# ML estimates for known or invented materials (not calculations)

SrFe2NiAgF14 (I4/mmm); ML-r²SCAN+U; hole effective mass m_h*: 1.7 m_0
amorphous Al39Ti34Si15Zn12 oxide; ML-r²SCAN+rVV10 (remark: a learned potential made the glass); density: 3.5 g/cm^3
Hg₂CdZnSe₄ (#111); ML-r²SCAN+rVV10; m_e*: 0.05 m_0
Co(0001) on Pt2Si(112) (ThH2 structure); ML-r²SCAN+rVV10 (remark: this method failed a lab check); interface separation energy: 3.6 J/m²
CdZnTe₂ (001)/ZrNi₂Si₂ interface; ML-r²SCAN with HSE06 band edges (remark: this method failed a lab check); φ_Bn: 0.9 eV
amorphous As15Te61Sb24; ML-r²SCAN+rVV10 (remark: a learned potential made the glass); formation energy per atom: 0.1 eV/atom
LaIrGeO (#129); ML-DFT (r2SCAN); formation energy from the elements: -2.0 eV/atom
Li2UF8 (I4/mmm), F vacancy; ML-r²SCAN with HSE06 band edges (remark: further charges may be stable); (0/+1) donor level above the valence band: 3.0 eV
LaDy₃Ge₃N₆O₃ (#62); ML-r²SCAN+D4; bulk modulus B: 150 GPa
AcRhTeO6 (P-31c); ML-DFT (r2SCAN); ε_∞: 4.4
CdCl₂ (#166), temperature: 300; ML-r²SCAN+rVV10; isotropic average of the lattice thermal conductivity tensor at room temperature without isotopic disorder (phonon Boltzmann equation, r2SCAN meta-GGA): 2.9 W m⁻¹ K⁻¹
Cu₂B₂O₃I₂ (#150), temperature: 300; ML-DFT (r2SCAN); isotropic average of the lattice thermal conductivity tensor at room temperature without isotopic disorder (phonon Boltzmann equation, r2SCAN meta-GGA): 1.4 W m⁻¹ K⁻¹
VTc (111) on a Li₃NbO₄ (110) substrate; ML-r²SCAN+rVV10 with HSE06 band edges (remark: this method failed a lab check); φ_Bn: 1.0 eV
GaGeYBr₆ (#149); ML-r²SCAN+U+rVV10; predicted bandgap: 3.1 eV
Lu₃Pt electrode on SiO₂; ML-DFT (r2SCAN) (remark: a learned potential made the glass; this method failed a lab check); effective work function: 3.3 eV
Zr₀.₈₈Al₀.₁₂O₁.₉₄ glass; ML-r²SCAN+rVV10 (remark: a learned potential made the glass); Young's modulus (Y): 142 GPa
Cs₂CuAuH₆ (#139); ML-DFT (r2SCAN); m_e*: 0.5 m_0
Ni₃Cu₂Au₃ (#123), (102) slab; ML-DFT (r2SCAN); work function φ: 4.9 eV
CuPtBr₆ (#12); ML-r²SCAN+rVV10; predicted bandgap: 0.4 eV
LiPuSi₂O₆ (#15); ML-r²SCAN+U+rVV10; bulk modulus B: 97 GPa
In₂AsP (110)/TiSb interface; ML-DFT (r2SCAN); interfacial energy γ: 0.4 J/m²
Ca₀.₅Pb₀.₅ZrO₃/Ba₀.₅Ca₀.₅Zr₀.₇₅Ge₀.₂₅O₃ heterojunction, pseudomorphic on Ba₀.₅Sr₀.₅Zr₀.₇₅Hf₀.₂₅O₃(001); an ML model of a dielectric-dependent hybrid with spin–orbit coupling (remark: this method failed a lab check); valence band step from the second layer to the first layer: 1.3 eV
Fm-3m HfO2(111) on P-3m1 Hf2N2S(0001); ML-r²SCAN+rVV10 with HSE06 band edges; valence band step from the substrate to the film: -1.9 eV
TaB₂ (101̄1) deposited on MoB (001); ML-r²SCAN+rVV10 (remark: this method failed a lab check); work of separation per unit area: 4.1 J/m²
Rb₂V₃O₈ (#100); ML-HSE06, on the structure from r²SCAN+U; ε_∞: 3.1
V₆BiSbO₁₆ (#58), Sb/V site exchange, charge: 0; ML-r²SCAN+U; ΔE for site exchange of a nearby atom pair: 1.5 eV
tetragonal zirconia-type ZrO₂ (001) with a Pt₃Sn (111) overlayer; ML-r²SCAN+rVV10 with HSE06 band edges; φ_Bn: 1.6 eV
ZrSiO₄ (101) with a CuPd (110) overlayer; ML-r²SCAN+rVV10 with HSE06 band edges; φ_Bn: 3.4 eV
Ba₂Mg₂As₂Se (#166); ML-DFT (r2SCAN); ε_∞: 6.8
Si (001)/YIr interface, with segregated As; ML-DFT (r2SCAN); interfacial energy γ: -0.2 J/m²
Al₃Cd₅SiBi₃Te₇ (#82), temperature: 300; ML-r²SCAN+rVV10; isotropic average of the lattice thermal conductivity tensor at room temperature without isotopic disorder (phonon Boltzmann equation, r2SCAN meta-GGA): 2.3 W m⁻¹ K⁻¹
Mg₃ZnO₄ (#123), F_O defect, in the growth limit that most favours this defect; ML-r²SCAN with HSE06 band edges (remark: further charges may be stable); E_form (E_F at midgap): 0.4 eV